Properties predicted by machine learning for real and hypothetical materials

crystal & symmetry & method & ideal PCE at 0.5 μm absorber thickness (direct transitions only) [%] \\
\hline
cubic Cs$_{2}$H$_{6}$Ni & Fm$\bar{3}$m & ML-r²SCAN shifted to the HSE06 gap & 0.0 \\
monoclinic Br$_{12}$Cl$_{2}$Ir$_{2}$Pb$_{7}$Se$_{3}$ & Pc & ML-r²SCAN+rVV10 shifted to the HSE06 gap & 10.9 \\
orthorhombic BiCs$_{2}$S$_{6}$Sb$_{5}$ & Fmmm & ML-r²SCAN shifted to the HSE06 gap & 27.1 \\
tetragonal Ca$_{2}$F$_{7}$Rb$_{3}$ & I4/mmm & ML-r²SCAN shifted to the HSE06 gap & 0.0 \\
monoclinic Ba$_{3}$Co$_{2}$O$_{9}$W & C2/m & ML-r²SCAN+U shifted to the HSE06 gap & 8.3 \\
monoclinic CsF$_{12}$RbScTlV$_{2}$ & P2$_{1}$/c & ML-r²SCAN+U shifted to the HSE06 gap & 0.2 \\
orthorhombic Cs$_{2}$Po$_{2}$Pt & Immm & ML-r²SCAN shifted to the HSE06 gap+SOC & 14.2 \\
Na6I5Br & C2/m & ML-r²SCAN shifted to the HSE06 gap+SOC & 0.1 \\
ScNbF7 & Cmcm & ML-r²SCAN+U shifted to the HSE06 gap & 2.8 \\
NbS(VS4) & P4/n & ML-r²SCAN shifted to the HSE06 gap & 19.8 \\
orthorhombic AgMg$_{2}$ScSe$_{4}$ & Cmmm & ML-r²SCAN+rVV10 shifted to the HSE06 gap & 13.3 \\
TlBiCoCl6 & P312 & ML-r²SCAN+U+rVV10 shifted to the HSE06 gap & 0.2 \\
orthorhombic Br$_{14}$HfK$_{2}$Pb$_{3}$Tl$_{2}$ & Ima2 & ML-r²SCAN+rVV10 shifted to the HSE06 gap & 0.7 \\
Mg2Ga2S5 & P-3m1 & ML-r²SCAN+rVV10 shifted to the HSE06 gap & 6.3 \\
trigonal F$_{6}$MgRu & P$\bar{3}$1m & ML-r²SCAN+rVV10 shifted to the HSE06 gap & 3.3 \\
triclinic C$_{16}$H$_{13}$FN$_{2}$O$_{2}$ & P$\bar{1}$ & ML-r²SCAN+rVV10 shifted to the HSE06 gap & 0.6 \\
monoclinic F$_{5}$KTc & C2/c & ML-r²SCAN shifted to the HSE06 gap & 0.1 \\
Na2RbGdCl6 & R3 & ML-r²SCAN shifted to the HSE06 gap & 0.0 \\
NaInRuS4 & P-1 & ML-r²SCAN+rVV10 shifted to the HSE06 gap & 26.3 \\
monoclinic Ba$_{6}$SSe$_{5}$ & C2/m & ML-r²SCAN+rVV10 shifted to the HSE06 gap & 3.0 \\
rhombohedral Mo$_{2}$NiO$_{8}$Tl$_{2}$ & R$\bar{3}$m & ML-r²SCAN shifted to the HSE06 gap & 0.0 \\
monoclinic CrN$_{2}$O$_{7}$Zn & P2$_{1}$/c & ML-r²SCAN+U shifted to the HSE06 gap & 0.4 \\
RbLiThS3 & Cmcm & ML-r²SCAN+rVV10 shifted to the HSE06 gap & 0.1 \\
monoclinic O$_{9}$Ta$_{2}$Zn$_{4}$ & P2$_{1}$/c & ML-r²SCAN shifted to the HSE06 gap & 0.0 \\